Estimates, from a fitted model

For each compound: ML-estimated static dielectric constant ε_s; ML-estimated atomic volume [Å³/atom]
BaCa(MoO₄)₂ | 10 14.87
Sr2PrNbO6 | 33 14.69
Cs4Co2O5 (C2/c) | 9 22.9
K₃Ag₃P₂ (R3̄m, No. 166) | 13 26.4
NaBaPO₄ | 10 13.96
Sr₂LaSbO₆ | 18 14.91
EuI3 | 8.0 39.8
CaCdSi₂S₆ | 11 21.8
Co₂P₆Cd₆H₄O₂₅ | 9 11.38
RbPrS₂O₈ | 9 13.93
Ba₃Sm₂O₅Cl₂ | 17 20.8
K₃YO₃ (C2/m, No. 12) | 10 20.0
Sm₃NbO₇ | 27 13.92
Ho2CoPdO6 | 16 11.20
Ca₃Ta₃LaO₁₂ | 31 13.14
GaGeSe | 11 23.7
Ba₂YbNb₀.₉₇Ta₀.₀₃Ce₀.₀₁₈O₆.₀₄ | 34 14.73
Ba2DyNbCe0.018N0.05O5.99 | 43 15.11
Ta2Pb2O7 | 120 14.11
NaAlBH₃As₂O₁₀ (C2/c, No. 15) | 6.7 10.02
Sr3CaNb2O9 (P-3m1) | 38 13.88
RbNbAs6S12 | 23 24.3
PbSn0.17Ti0.83O3 | 170 13.00
BaSn(AsO₄)₂ | 9 15.05
Sr₆Fe₅Sb₄Br₃O₁₇ | 12 16.36
MnCoF₆ | 6.0 12.02
ZnV₂CaO₇ | 11 12.92
Ho₁₀Si₇O₂₉ | 10 12.62
RhSeF₉ | 4.2 13.68
Ba₂Bi₂S₃O₂ | 43 24.6
YSiNbO₆ | 17 11.99
Mn₂.₅Pb₀.₅O₄ | 20 10.88